{"compound": "Re2O4Cl5", "space_group": "P-1", "method": "ML-r2SCAN, averaged at 300 K, over all directions", "average effective mass of holes [mₑ]": 26.6}
{"compound": "ScLaSr2O5", "space_group": "P2_12_12", "method": "ML-r2SCAN", "bulk elastic modulus [GPa]": 107}
{"compound": "amorphous InGaSe (atomic ratio In:Ga:Se = 74:17:9)", "method": "ML-r2SCAN+rVV10", "remark": "a learned potential made the glass", "mass per unit volume [g/cm³]": 6.28}
{"compound": "amorphous SnBiSeS (atomic ratio Sn:Bi:Se:S = 18:9:70:3)", "method": "ML-r2SCAN+rVV10", "remark": "a learned potential made the glass", "Young's modulus [GPa]": 18.7}
{"compound": "Ta2Pr2Ac2O11", "space_group": "P1", "method": "ML-r2SCAN+D4", "bulk elastic modulus [GPa]": 141}
{"compound": "Ir5In3B2", "space_group": "P4/mbm", "method": "ML-r2SCAN", "estimated band gap [eV]": 0.00}
{"compound": "CoInZnMg2Ba", "space_group": "R3", "method": "ML-r2SCAN", "bulk elastic modulus [GPa]": 41.6}
{"compound": "CdRb2P2S6", "space_group": "P2_1/c", "method": "ML-r2SCAN", "static dielectric constant ε0": 8.1}
{"compound": "GaAs0.125Sb0.875/In0.75Ga0.25As0.3125P0.6875 on InP(001)", "method": "ML-HSE06 with spin–orbit coupling", "remark": "this method failed a lab check", "Ec(second layer) - Ec(first layer) [eV]": -0.54}
{"compound": "lithium indium diselenide (LiInSe2)", "space_group": "Pna2_1", "method": "ML-r2SCAN", "static dielectric constant ε0": 8.0}
{"compound": "ZnCa2SbN(112) surface", "space_group": "P4/mmm", "method": "ML-r2SCAN", "work function φ [eV]": 3.10}
{"compound": "Zr2SiP3", "space_group": "P-4m2", "method": "ML-r2SCAN", "unscreened plasma frequency [eV]": 4.01}